Estimates, from a fitted model

# ML-estimated energy of formation [eV/atom]; ML-estimated thermal conductivity [W m⁻¹ K⁻¹]; ML-estimated Young modulus [GPa]; ML-estimated Debye temperature [K]
BiO0.1Se0.9I is -0.39, 0.57, 29.7, 130
Mn₀.₈₅Be₀.₁₅F₂ is -3.0, 2.92, 80, 410
SnW3O8 is -2.0, 3.96, 143, 330
Dy₇O₁₂ is -3.8, 8.5, 175, 390
NdSiAg₂ClO₄ is -2.3, 1.03, 74, 280
cubic Tl₂Se₃ (Ia-3, no. 206) is -0.23, 0.52, 24.0, 120
OsP is -0.40, 19.0, 307, 380
N8O is 0.58, 2.24, 10.8, 190
LaBiNi₄ is -0.35, 10.6, 111, 250
tetragonal Ga₃Fe₅ (I4/mcm, no. 140) is -0.15, 10.2, 146, 370
Mn₂O₆Te is -1.7, 9.0, 211, 550
orthorhombic PdCl₄ (Fdd2, no. 43) is -0.40, 2.98, 21.0, 170
Ga₂PbIBrCl₆ is -1.2, 0.493, 16.9, 140
Ba₁₇Y₁₆Zn₇.₈₅Mn₀.₁₅Pt₄O₅₇ is -3.0, 1.58, 149, 380
monoclinic TeSbF₅ (C2/c, no. 15) is -2.0, 0.86, 29.7, 190
K2ZnO2 is -1.6, 2.47, 51, 310